# Values estimated by a neural network (not first-principles results)

[ML-hybrid DFT (HSE06)] Br5CaKMn (C2/c): estimated band gap E_g = 5.16 eV
[ML-DFT (r2SCAN)] Cu alloyed with Ge (T = 800 K): segregation free energy at grain boundaries (ΔF_seg) = -0.38 eV
[ML-hybrid DFT (HSE06)] C30H22N6 (P-1): estimated band gap E_g = 3.00 eV
[ML-r2SCAN with HSE06 band edges] BaO2Zn (P3_121), bismuth substitutional on oxygen, growth conditions most conducive to defect formation (remark: further charges may be stable): formation energy (E_F = E_g/2) = 3.28 eV
[ML-DFT (r2SCAN)] RbSc(SO4)2 (P21/c): estimated band gap E_g = 5.17 eV
[ML-r2SCAN+rVV10] Pm-3m PrCd(100) on Pnma YFeO3(110) (remark: this method failed a lab check): ideal work of separation (W_sep) = 3.21 J m⁻²
[ML-r2SCAN+rVV10] amorphous Ta71Sn18Zr11 oxide (remark: a learned potential made the glass): Young's modulus = 101 GPa
[ML-r2SCAN+rVV10] fcc Cu(100) with a rhombohedral ZnPtF6(01-12) overlayer, lattice match 2 (remark: this method failed a lab check): ideal work of separation (W_sep) = 1.18 J m⁻²
[ML-DD-RSH-CAM] Cl4Cs2O2Os (I4/mmm), barium substitutional on cesium (remark: further charges may be stable): transition level ε(+/0) measured from the VBM = 4.03 eV
[ML-DFT (r2SCAN)] Al8Ca4Ni4Rh31Ru (Pmmm): G-modulus = 86 GPa
[ML-r2SCAN+rVV10] chalcopyrite AgGaTe2, (110)-oriented surface, from the bulk band edges: ionization potential = 5.11 eV
[ML-HSE06 with spin–orbit coupling] Hg0.1875Zn0.8125S0.8125Te0.1875–Ge heterointerface, strained to In0.1875Ga0.8125As (110) (remark: this method failed a lab check): valence band offset of Hg0.1875Zn0.8125S0.8125Te0.1875 with respect to Ge = -1.31 eV